# Predictions of a model fitted to DFT for possibly hypothetical materials (not simulated directly)

compound  space group  system  theory  remark  (0/-1) acceptor level above the valence band [eV]
AgCuZnSnTe4  I-4  O substitutional on Te  ML-r2SCAN+rVV10 with HSE06 band edges  further charges may be stable  0.51
Si2SeS3  Cm  P substitutional on Si  ML-HSE06 hybrid DFT  further charges may be stable  2.25
scandium nitride  Fm-3m  Mg substitutional on Sc  ML-r2SCAN with HSE06 band edges  further charges may be stable  0.00
InGa3Sb4Se4S8  Fmm2  Se on Sb's site  ML-HSE06 hybrid DFT  further charges may be stable  0.82